Predictions of a model fitted to DFT for real and hypothetical materials (not simulated directly).

With ML-r2SCAN, we obtain for Mg2MnPd4Sb in R-3m a plasma frequency of 4.80 eV.